Estimates, from a fitted model

A: F-43m Gd4PdGa has an ML-estimated lattice constant a of 10.89 Å.
Slide 4: NdO$_{24}$Rb$_9$Se$_6$ (Pm-3m) at a glance
ML-estimated a lattice parameter: 5.76 Å